C14H12F2Cu2Sb6 in C2/c; ML-r2SCAN+rVV10; hole mass 2.4 m_e
RbBiPo2 in R-3m; ML-r2SCAN+rVV10; hole mass 0.9 m_e
Li5InCl8 in Cm; ML-r²SCAN; hole mass 4 m_e
TlIn4Al6IrO18 in P312; ML-r²SCAN; hole mass 7 m_e